Machine-learning estimates for possibly hypothetical materials

Sr3CrY2O9 (space group C2/m) was studied in ML-r2SCAN+U (remark: without LO-TO splitting), where its maximum zone-center phonon frequency (no LO-TO splitting) equals 789 cm^-1.
Within ML-r2SCAN+U, rhombohedral SrCrSnSb₃O₁₂ (space group No. 148) (remark: without LO-TO splitting) is found to have a maximum zone-center phonon frequency (no LO-TO splitting) of 776 cm^-1.
Within ML-r2SCAN meta-GGA, monoclinic Rb₃HoP₂O₈ (space group No. 11) (remark: without LO-TO splitting) is found to have a maximum zone-center phonon frequency (no LO-TO splitting) of 1126 cm^-1.
hexagonal NiCo₃Nb₈O₂₄ (space group No. 174) was studied in ML-PBEsol+U (remark: without LO-TO splitting), where its maximum zone-center phonon frequency (no LO-TO splitting) equals 875 cm^-1.
tetragonal Ni₂Tl₂O₅ (space group No. 123) was studied in ML-r2SCAN+U (remark: without LO-TO splitting), where its maximum zone-center phonon frequency (no LO-TO splitting) equals 614 cm^-1.
Within ML-r2SCAN meta-GGA, Ba6N2Se3 (space group R-3c) (remark: without LO-TO splitting) is found to have a maximum zone-center phonon frequency (no LO-TO splitting) of 388 cm^-1.
Within ML-HSE06+D3, cubic Bi₃Li₇TeSe₄ (space group No. 217) (remark: without LO-TO splitting) is found to have a maximum zone-center phonon frequency (no LO-TO splitting) of 359 cm^-1.
Within ML-r2SCAN meta-GGA, monoclinic ThYAsO₂ (space group No. 12) (remark: without LO-TO splitting) is found to have a maximum zone-center phonon frequency (no LO-TO splitting) of 536 cm^-1.
Within ML-r2SCAN meta-GGA, BaSmVO5 (space group P-1) (remark: without LO-TO splitting) is found to have a maximum zone-center phonon frequency (no LO-TO splitting) of 889 cm^-1.
Within ML-r2SCAN+U, trigonal CaGaCu₂O₄ (space group No. 164) (remark: without LO-TO splitting) is found to have a maximum zone-center phonon frequency (no LO-TO splitting) of 737 cm^-1.
KUSbO6 (space group Ima2) was studied in ML-r2SCAN meta-GGA (remark: without LO-TO splitting), where its maximum zone-center phonon frequency (no LO-TO splitting) equals 844 cm^-1.
Al3InP2N2 (space group P21/c) was studied in ML-r2SCAN+rVV10 (remark: without LO-TO splitting), where its maximum zone-center phonon frequency (no LO-TO splitting) equals 718 cm^-1.
Within ML-r2SCAN meta-GGA, HfIn4Ag4SnO12 (space group C2/m) (remark: without LO-TO splitting) is found to have a maximum zone-center phonon frequency (no LO-TO splitting) of 673 cm^-1.
RbTaO3 (space group P-1) was studied in ML-r2SCAN meta-GGA (remark: without LO-TO splitting), where its maximum zone-center phonon frequency (no LO-TO splitting) equals 869 cm^-1.
Within ML-r2SCAN meta-GGA, RbSrLi3Nb2SiSe8 (space group Cc) (remark: without LO-TO splitting) is found to have a maximum zone-center phonon frequency (no LO-TO splitting) of 493 cm^-1.
Within ML-r2SCAN meta-GGA, rhombohedral ZrSr₄O₆ (space group No. 167) (remark: without LO-TO splitting) is found to have a maximum zone-center phonon frequency (no LO-TO splitting) of 618 cm^-1.